At the ML-r²SCAN level, ZnNa2SiS4 (space group P-1, triclinic) shows a F_vib including zero-point energy at 600 K of -129 meV atom⁻¹.

According to ML-r2SCAN+rVV10 shifted to the HSE06 gap, TbNa4Sb3S8 (space group P4mm, tetragonal) has a direct absorption onset at α = 10 μm⁻¹ of 2.08 eV.